Machine-learning estimates, not calculations

Calculations on substitutional C on the Al site next to the B_Al substitutional defect in sapphire (Al2O3) with estimated HSE06 yield a binding energy of the neutral pair of 1.01 eV.
Calculations on Ti on Hf's site next to W on Hf's site in monoclinic HfO2 with ML-predicted HSE06 (remark: shallow levels aren't counted) yield a position of the +2/+1 level above the VBM of 2.9 eV.